Estimates for ideal, clean interfaces

cubic CdS(110) grown on InAs(100) was studied in ML-predicted r2SCAN+rVV10, where its work of separation W_sep equals 0.78 J/m².